A fitted model's guesses for materials that may not exist (not simulated directly).

With ML-DFT-PBEsol, we obtain for In2Sb4Pb9O18 in P4/m a G of 16.7 GPa.